Estimated by a model fitted to DFT

{"formula": "zinc-blende GaAs", "case": "Na substituting for Ga directly beside Sn substituting for Ga", "xc": "ML-HSE06", "binding energy (positive if they attract) (Na_Ga(-1) + Sn_Ga(+1) → Na_Ga–Sn_Ga(0)) [eV]": 0.37}
{"formula": "diamond-cubic Ge", "sg": "Fd-3m", "case": "substitutional Zn on the Ge site and the Li interstitial on neighbouring sites", "xc": "ML-estimated HSE06", "fixed-charge binding energy for Zn_Ge(-2) + Li_i(+1) → Zn_Ge–Li_i(-1) [eV]": 0.71}
{"formula": "InGaZnO4", "sg": "P2/m", "case": "nearest-neighbor pair of interstitial F and substitutional Cd on the Ga sublattice, an ordered alloy", "xc": "estimated HSE06", "charge-conserving binding energy for Cd_Ga(0) + F_i(+1) → Cd_Ga–F_i(+1) [eV]": 0.56}
{"formula": "4H-SiC", "sg": "P6_3mc, #186", "case": "vanadium-on-silicon substitution neighboring an indium-on-carbon substitution", "xc": "surrogate HSE06", "association energy ((In_C-vanadium_Si) (q = +2) from In_C (q = +1) + vanadium_Si (q = +1), isolated defects minus complex) [eV]": 1.06}
{"formula": "monoclinic ZrO2", "case": "Ta-on-Zr substitution in the first coordination shell of the P-on-Zr substitution", "xc": "ML-HSE06", "pair binding energy (P_Zr(-3) + Ta_Zr(0) → P_Zr–Ta_Zr(-3)) [eV]": 0.34}
{"formula": "wurtzite ZnO", "sg": "P63mc", "case": "B on Zn's site next to interstitial Zn", "xc": "ML-HSE06", "defect-pair binding energy for B_Zn(+1) + Zn_i(+2) + 2 e⁻ → B_Zn–Zn_i(+1) [eV]": 0.89}
{"formula": "β-Ga2O3", "case": "complex of a hydrogen atom at an interstitial site and an extra, interstitial manganese atom", "xc": "estimated HSE06", "binding energy (positive if they attract) (Fermi level at mid-gap) [eV]": -0.61}
{"formula": "quartz (SiO2)", "sg": "P3221", "case": "Cr interstitial adjacent to N occupying one O site", "xc": "estimated HSE06", "fixed-charge binding energy (q = 0) [eV]": 2.08}
{"formula": "zinc-blende InP", "sg": "F-43m", "case": "complex of S on the P site and a Sb atom occupying an In site", "xc": "ML-predicted HSE06", "E_B (neutral) [eV]": 0.24}
{"formula": "MgO", "sg": "Fm-3m", "case": "P occupying one O site next to a single H interstitial", "xc": "ML-predicted HSE06", "energy lowering upon pairing, P_O(-1) + H_i(+1) → P_O–H_i(0) [eV]": 2.28}
{"formula": "wurtzite GaN", "case": "Ca substituting for Ga next to a Zr_Ga substitution", "xc": "ML-estimated HSE06", "binding energy (positive if they attract) (between neutral defects) [eV]": 3.27}
{"formula": "rutile TiO2", "sg": "P42/mnm", "case": "one Zr atom in place of a host Ti atom with the N_i defect as its nearest neighbour", "xc": "surrogate HSE06", "pair binding energy (Zr_Ti(0) + N_i(+3) → Zr_Ti–N_i(+3)) [eV]": 0.06}
{"formula": "2H-WSe2", "case": "S substituting for Se adjacent to Al substituting for W", "xc": "ML-predicted HSE06", "binding energy with the Fermi level at the conduction band's bottom [eV]": 0.06}
{"formula": "silicon", "case": "S_Si-Cr_i complex", "xc": "ML-HSE06", "binding energy at E_F = the valence band's top [eV]": -0.11}
{"formula": "α-Al2O3", "case": "Zn_Al substitutional defect paired with As occupying one O site at nearest-neighbour distance", "xc": "surrogate HSE06", "binding energy (positive if they attract) (As_O(+4) + Zn_Al(+1) → As_O–Zn_Al(+5)) [eV]": 2.87}
{"formula": "m-HfO2", "case": "Ta on Hf's site next to interstitial C", "xc": "ML-predicted HSE06", "stabilization energy of the pair in Ta_Hf(-1) + C_i(-2) → Ta_Hf–C_i(-3) [eV]": 0.58}